| crystal | symmetry | system | method | remark | result |
|---|---|---|---|---|---|
| ScCoGe | Pnma | - | ML-r²SCAN | - | first moment of the normalized phonon density of states 198 cm⁻¹ |
| orthorhombic ScLaSe3 | Pnma | - | ML-r²SCAN | - | estimated volumetric deformation potential of the energy gap 1.8 eV |
| Ni5InP | P4/mmm | - | ML-r²SCAN | - | ρλ along the most favorable axis 24 ×10⁻¹⁶ Ω m² |
| ZrO2 (111) [Fm-3m] on SrAl4O7 (100) [C2/c] | - | - | ML-r²SCAN+rVV10 | - | interfacial dipole shift 1.1 eV |
| monoclinic BaNiTe2O6 | C2/c | - | ML-r²SCAN+U shifted to the HSE06 gap | - | direct-transition absorption onset at α = 1 × 10⁴ cm⁻¹ 4.2 eV |
| tetragonal Y2Sr3O6 | I4/mmm | - | ML-r²SCAN | - | universal anisotropy index A^U 2.6 |
| monoclinic AlSrBS4(0 0 1) | C2/m | from the bulk band edges | ML-HSE06 | - | E_vac − E_CBM 2.6 eV |
| rhombohedral NiRh3S6O24 | R3 | - | ML-r²SCAN | - | transverse acoustic velocity 3.3 km/s |
| rhombohedral Bi4Pt | R-3m | - | ML-r²SCAN+rVV10 | - | average interband ε₂ between 800 and 2500 nm 52 |
| orthorhombic Sn5Ni18Cu3Mg2Ba | Cmcm | - | ML-r²SCAN | - | Debye velocity 2.9 km/s |
| Y3PoMnRuO | Pmmm | - | ML-r²SCAN | - | crystal density 7.2 g cm⁻³ |
| Ba4As2O (110) [I4/mmm]/DyCl3 (010) [Cmcm] stack | - | - | ML-r²SCAN+rVV10 with HSE06 band edges | 4f levels left out | conduction-band offset (Ba4As2O minus DyCl3) 0.8 eV |
| Mg3HgSe4 | P-43m | - | ML-r²SCAN+rVV10 | - | κ_ph,min 0.48 W m⁻¹ K⁻¹ |
| triclinic Sn4CrAl3CO13 | P-1 | - | ML-r²SCAN+SOC | - | α (VB spin splitting) 0.000 eV Å |
| orthorhombic Sc3MgGeN3 | Cmcm | - | ML-r²SCAN | - | cohesive energy of the solid 5.6 eV atom⁻¹ |
| triclinic Bi2Ca2O5 | P-1 | - | ML-r²SCAN+rVV10 | - | vibrational Helmholtz free energy at 600 K -97 meV per atom |
| hexagonal Ga3RhCo2Nb3 | P-62m | - | ML-r²SCAN | - | Debye velocity 3.5 km/s |
| rhombohedral LaRbS2 | R-3m | - | ML-r²SCAN+rVV10 | - | electron effective mass in the ab plane 0.6 m_e |
| orthorhombic Ta7O17(0 0 1) | Pmmm | - | ML-r²SCAN+rVV10 | - | mean tensile surface stress (τ_11 + τ_22)/2 1.5 N/m |
| tetragonal Rh2TiNiSb2 | I-42d | - | ML-r²SCAN shifted to the HSE06 gap | - | ordinary refractive index at 589 nm 5.5 |
| monoclinic C10H8Br4Zr2Cd | Pc | - | ML-r²SCAN+rVV10 shifted to the HSE06 gap | - | refractive index at 589 nm 2.1 |
| hexagonal Al3AuPdSc3 | P-6 | - | ML-r²SCAN | - | visible light transmittance of a 10 nm film 25 % |
| RhSe2 | P41212 | neutral Se vacancy, Se-rich | ML-r²SCAN | - | ΔM_net 0.0 μ_B |
| YZn (111) [Pm-3m] on ZrS2 (0001) [P-3m1] | - | - | ML-r²SCAN+rVV10 | - | minimum distance across the interface d_min 2.6 Å |